Estimates for ideal, clean interfaces

Nb3Si2(111) [P4/mbm]/In(101) [I4/mmm]
functional: estimated r²SCAN+rVV10
interfacial work of separation: 2.6 J m-2

AuSn4(010) [Ccce]/VP(10-10) [P63/mmc]
functional: estimated r²SCAN+rVV10
interfacial work of separation: 1.3 J m-2

TiO2(100) [P42/mnm]/LiCoO2(0001) [R-3m]
functional: estimated r²SCAN+rVV10
interfacial work of separation: 0.7 J m-2

V3Sb(110) [Pm-3n]/MoP2(111) [Cmc21]
functional: estimated r²SCAN+rVV10
interfacial work of separation: 4.8 J m-2

P6222 NbSi2(10-10) on I-42d AgGaTe2(101)
functional: estimated r²SCAN+rVV10
remark: this method failed a lab check: work of separation
interfacial work of separation: 1.7 J m-2

Hf(0001) [P63/mmc]/BP(110) [F-43m]
functional: estimated r²SCAN+rVV10
remark: this method failed a lab check: work of separation
interfacial work of separation: 3.6 J m-2

AlInN2(010) [Pmc21] [wurtzite (10-10)]/GdTaO4(001) [P2/c]
functional: estimated r²SCAN+rVV10
interfacial work of separation: 1.4 J m-2

TaSi2(0001) [P6422]/Sr3P2O8(0001) [R-3m]
functional: estimated r²SCAN+rVV10
remark: this method failed a lab check: work of separation
interfacial work of separation: 0.8 J m-2

Fm-3m InTe(111) on Pm-3m MgPd(100)
functional: estimated r²SCAN+rVV10
interfacial work of separation: 2.1 J m-2

Pm-3m HoHg(111) on Fd-3m Ge(111)
functional: estimated r²SCAN+rVV10
remark: this method failed a lab check: work of separation
interfacial work of separation: 2.4 J m-2

Ir(110) [Fm-3m]/CaMg2As2(0001) [P-3m1]
functional: estimated r²SCAN+rVV10
remark: this method failed a lab check: work of separation
interfacial work of separation: 2.9 J m-2

ZrB2(0001) [P6/mmm]/GaN(11-20) [P63mc]
functional: estimated r²SCAN+rVV10
remark: this method failed a lab check: work of separation
interfacial work of separation: 3.5 J m-2

Ti(10-11) [P63/mmc]/Nb3Sn(100) [Pm-3n]
functional: estimated r²SCAN+rVV10
interfacial work of separation: 4.3 J m-2

MnAl(001) [P4/mmm]/SnO(001) [P4/nmm]
functional: estimated r²SCAN+rVV10
remark: this method failed a lab check: work of separation
interfacial work of separation: 1.5 J m-2

GeTe(100) [Fm-3m]/FeSi(100) [P213]
functional: estimated r²SCAN+rVV10
interfacial work of separation: 2.2 J m-2

FePd(101) [P4/mmm]/BaMg2Sb2(10-11) [P-3m1]
functional: estimated r²SCAN+rVV10
remark: this method failed a lab check: work of separation
interfacial work of separation: 1.5 J m-2

ZrRu(100) [Pm-3m]/CuMnAs(001) [P4/nmm]
functional: estimated r²SCAN+rVV10
interfacial work of separation: 3.8 J m-2

FeCo(110) [Pm-3m]/Ba2Nb5O9(001) [P4/mmm]
functional: estimated r²SCAN+rVV10
interfacial work of separation: 2.2 J m-2

Bi2GeO5(100) [Cmc21]/PbTe(110) [Fm-3m]
functional: estimated r²SCAN+rVV10
interfacial work of separation: 0.5 J m-2

Cmcm ScGe(001) on Fm-3m Ni(100)
functional: estimated r²SCAN+rVV10
interfacial work of separation: 3.6 J m-2

Rh(001) on TiC(001) (rock salt structure)
functional: estimated r²SCAN+rVV10
remark: this method has passed no lab check, and failed one on pairs that react
interfacial work of separation: 3.8 J m-2

VRh3(110) [Pm-3m]/Ra(100) [Im-3m]
functional: estimated r²SCAN+rVV10
interfacial work of separation: 2.5 J m-2

TaGe2(10-10) [P6222]/V3Sb(110) [Pm-3n]
functional: estimated r²SCAN+rVV10
interfacial work of separation: 5.3 J m-2

Pd(100) [Fm-3m]/TbTe(100) [Fm-3m]
functional: estimated r²SCAN+rVV10
interfacial work of separation: 2.9 J m-2

TiRu(100) [Pm-3m]/HfO2(100) [P42/nmc]
functional: estimated r²SCAN+rVV10
remark: this method failed a lab check: work of separation
interfacial work of separation: 2.2 J m-2

Pm-3m BaMoO3(110) on P63/mmc CuScO2(10-10)
functional: estimated r²SCAN+rVV10
remark: this method failed a lab check: work of separation
interfacial work of separation: 1.2 J m-2

Li(100) [Im-3m]/Pt(110) [Fm-3m]
functional: estimated r²SCAN+rVV10
interfacial work of separation: 4.1 J m-2

CaO2(001) [I4/mmm]/Mg3Sb2(10-11) [P-3m1]
functional: estimated r²SCAN+rVV10
interfacial work of separation: 0.7 J m-2

Cu(110) [Fm-3m]/Ta6S(001) [C2/c]
functional: estimated r²SCAN+rVV10
interfacial work of separation: 4.3 J m-2

Pmc21 AlGaN2(010) [wurtzite (10-10)] on P2/c ScNbO4(010)
functional: estimated r²SCAN+rVV10
interfacial work of separation: 1.7 J m-2

Bi4Se3(0001) [R-3m]/MoTe2(0001) [P63/mmc]
functional: estimated r²SCAN+rVV10
remark: this method failed a lab check: work of separation
interfacial work of separation: 0.3 J m-2

CaZn2P2(0001) [P-3m1]/PbF2(111) [Fm-3m]
functional: estimated r²SCAN+rVV10
interfacial work of separation: 1 J m-2